Surrogate-model predictions for real and hypothetical materials (not first-principles results).

With ML-r2SCAN meta-GGA, we obtain for orthorhombic CoMn2GeN (space group Cmcm) an interband ε2 (0.5 eV) of 47. Calculations on Mg3Cu8Pd (space group R3m) with ML-r2SCAN meta-GGA yield an interband ε2 (0.5 eV) of 132. Calculations on rhombohedral La6NiIr2Sr (space group R3) with ML-r2SCAN meta-GGA yield an interband ε2 (0.5 eV) of 69. Calculations on BaMgScSn2 (space group I-4m2) with ML-r2SCAN meta-GGA yield an interband ε2 (0.5 eV) of 16. With ML-r2SCAN meta-GGA, we obtain for tetragonal Y15ScIn3Ag6 (space group I4/mmm) an interband ε2 (0.5 eV) of 62. Calculations on orthorhombic Nb11WB12 (space group Amm2) with ML-r2SCAN meta-GGA yield an interband ε2 (0.5 eV) of 52. With ML-r2SCAN meta-GGA, we obtain for NdNb2Zr2C (space group I4/mmm) an interband ε2 (0.5 eV) of 70. Calculations on NbCuGaAl (space group Pmmm) with ML-r2SCAN meta-GGA yield an interband ε2 (0.5 eV) of 14. Calculations on rhombohedral HfPt2Ga4 (space group R-3m) with ML-r2SCAN meta-GGA yield an interband ε2 (0.5 eV) of 53. Calculations on monoclinic AgBi2TeO8 (space group C2/m) with ML-r2SCAN meta-GGA yield an interband ε2 (0.5 eV) of 14. With ML-r2SCAN meta-GGA, we obtain for Sc2MgCo5Sn2 (space group P4/mbm) an interband ε2 (0.5 eV) of 45. Calculations on ScAgRu (space group Amm2) with ML-r2SCAN meta-GGA yield an interband ε2 (0.5 eV) of 56. With ML-r2SCAN meta-GGA, we obtain for monoclinic Sc3As4 (space group C2/m) an interband ε2 (0.5 eV) of 20. Calculations on Fe5Pd2Pt (space group I4/mmm) with ML-r2SCAN meta-GGA yield an interband ε2 (0.5 eV) of 56. With ML-r2SCAN meta-GGA, we obtain for tetragonal MgZn2Sc5 (space group P4122) an interband ε2 (0.5 eV) of 68. Calculations on monoclinic ZrIrAu (space group C2/m) with ML-r2SCAN meta-GGA yield an interband ε2 (0.5 eV) of 42.